At the ML-DFT-r2SCAN level, amorphous iron-zirconium-tantalum-boron (49 at.% Fe, 20 at.% Zr, 11 at.% Ta and 20 at.% B) (remark: a learned potential made the glass; the modulus is about 15% above a fully relaxed glass's) shows a Young modulus of 138 GPa. At the ML-DFT-r2SCAN level, amorphous Fe45Co34B11Hf10 (remark: a learned potential made the glass; the modulus is about 15% above a fully relaxed glass's) shows a Young modulus of 152 GPa. According to ML-r2SCAN+rVV10, amorphous In24.1Zn10.6Ge6.1O59.1 (remark: a learned potential made the glass) has a Young modulus of 100 GPa. At the ML-r2SCAN+rVV10 level, amorphous Mg46.9La2.5O50.6 (remark: a learned potential made the glass) shows a Young modulus of 119 GPa.